Estimated by a model fitted to DFT

Calculations on O_i, q = +2 in GaN (wurtzite) with surrogate HSE06 yield an activation energy for migration of 2.2 eV. Calculations on the O_C-Na_i pair in diamond with ML-estimated HSE06 yield a binding energy with the Fermi level at the conduction band's bottom of 5.1 eV. With ML-predicted HSE06, we obtain for Te at a site normally held by O in the first coordination shell of one Al atom in place of a host Hf atom in HfO2 (Pca21) a binding energy of the complex formed via Al_Hf(+1) + Te_O(+6) → Al_Hf–Te_O(+7) of 3.63 eV. Calculations on the B_C-N_i complex in 4H-SiC with surrogate HSE06 (remark: shallow levels aren't counted) yield a transition level below conduction band (+3/+2) of 2.98 eV. Calculations on the Re_Si-Se_Si complex in zinc-blende SiGe (an ordered alloy) with surrogate HSE06 yield a reaction energy gain for Re_Si(0) + Se_Si(+1) → Re_Si–Se_Si(+1) of 0.42 eV. With ML-estimated HSE06, we obtain for S substituting for O directly beside Zn on the Hf sublattice in zircon-type HfSiO4 a reaction energy gain for S_O(+4) + Zn_Hf(0) → S_O–Zn_Hf(+4) of 3.85 eV. With ML-predicted HSE06, we obtain for Zn on Sr's site next to Zn on Sr's site in tetragonal SrTiO3 (I4/mcm) a pair binding energy (Zn_Sr(-2) + Zn_Sr(0) → Zn_Sr–Zn_Sr(-2)) of 0.16 eV. With ML-predicted HSE06, we obtain for a nearest-neighbor pair of Ta at a Zn site and Cl on the Te site in zinc-blende ZnTe (remark: shallow levels aren't counted) a transition level for +1/0 relative to the VBM of 1.35 eV.